Estimates for ideal, clean interfaces

crystal & method & remark & W$_{sep}$ [J m⁻²] \\
\hline
cubic LuNiSb(110) on top of pyrochlore Lu$_{2}$Sn$_{2}$O$_{7}$(110) & estimated r2SCAN+rVV10 & - & 1.92 \\
double perovskite Ca$_{3}$WO$_{6}$(001) on top of cubic CsCl(110) & estimated r2SCAN+rVV10 & - & 0.5 \\
monoclinic TaAs$_{2}$(10$\bar{1}$) on top of orthorhombic PtGe$_{2}$(110) & estimated r2SCAN+rVV10 & - & 1.15 \\
orthorhombic SrSn(001) on top of hexagonal Mo$_{2}$GaC(10$\bar{1}$0) & estimated r2SCAN+rVV10 & - & 1.23 \\
tetragonal TaO$_{2}$(100) on top of B1 KI(110) & estimated r2SCAN+rVV10 & this method failed a lab check: work of separation & 0.46 \\
hexagonal TaSi$_{2}$(10$\bar{1}$0) on top of chalcopyrite AgInTe$_{2}$(110) & estimated r2SCAN+rVV10 & this method failed a lab check: work of separation & 1.66 \\
C2/m TiO(001) on P4/mmm TiAl(101) & estimated r2SCAN+rVV10 & - & 2.56 \\
Au(001) on Ti-ended Ti2SC(0001) (211 MAX structure) & estimated r2SCAN+rVV10 & this method has passed no lab check, and failed one on pairs that react & 4.39 \\
orthorhombic YSi(001) on top of cubic VH$_{2}$(111) & estimated r2SCAN+rVV10 & - & 1.59 \\
P63/mmc Er(10-11) on P63/mmc MoS2(0001) & estimated r2SCAN+rVV10 & this method failed a lab check: work of separation & 2.02 \\
cubic SrTl(111) on top of α-Al(100) & estimated r2SCAN+rVV10 & - & 1.52 \\
R-3m RbLaO2(10-14) on Pna21 ZnCl2(100) & estimated r2SCAN+rVV10 & - & 1.05 \\
P4/mmm TiAl(001) on Fm-3m Cu(111) & estimated r2SCAN+rVV10 & - & 3.99 \\
P6422 TaSi2(0001) on Cmc21 Mg2PN3(100) & estimated r2SCAN+rVV10 & this method failed a lab check: work of separation & 1.41 \\
interface between Tl(0001) and MnP-structured IrSi(011) & estimated r2SCAN+rVV10 & this method has passed no lab check, and failed one on pairs that react & 1.47 \\
TiSi$_{2}$(010) (Cmcm) on top of rhombohedral BaGeF$_{6}$(11$\bar{2}$0) & estimated r2SCAN+rVV10 & this method failed a lab check: work of separation & 0.93 \\
rhombohedral PdCoO$_{2}$(0001) on top of cubic RhSi(111) & estimated r2SCAN+rVV10 & - & 4.4 \\
tetragonal PdHg(101) on top of tetragonal RbAlF$_{4}$(100) & estimated r2SCAN+rVV10 & this method failed a lab check: work of separation & 0.39 \\
orthorhombic Sb$_{2}$Se$_{3}$(100) on top of orthorhombic SrSnO$_{3}$(010) & estimated r2SCAN+rVV10 & - & 0.65 \\
FeB-type ZrGe(001) on top of orthorhombic Pd$_{7}$Se$_{4}$(010) & estimated r2SCAN+rVV10 & - & 2.73 \\
trigonal Sb$_{2}$Te(0001) on top of orthorhombic AlTaO$_{4}$(010) & estimated r2SCAN+rVV10 & this method failed a lab check: work of separation & 0.34 \\
hexagonal Hf(0001) on top of monoclinic Nb$_{6}$C$_{5}$(021) & estimated r2SCAN+rVV10 & - & 4.73 \\
hexagonal YSi$_{2}$(11$\bar{2}$0) on top of orthorhombic PbBr$_{2}$(001) & estimated r2SCAN+rVV10 & this method failed a lab check: work of separation & 0.52 \\
tetragonal TiAl(001) on top of cubic BaSnO$_{3}$(110) & estimated r2SCAN+rVV10 & this method failed a lab check: work of separation & 3.96 \\